{"formula": "LiMg2AlS4", "sg": "I-42m, #121", "case": "Li_i center", "xc": "ML-HSE06 hybrid DFT", "remark": "further charges may be stable", "trap level Et − Ev (1+/0) [eV]": 4.46}
{"formula": "scandium oxyfluoride", "sg": "P4/nmm, #129", "case": "O_F center", "xc": "ML-DD-RSH-CAM", "remark": "further charges may be stable", "trap level Et − Ev (1+/0) [eV]": 1.41}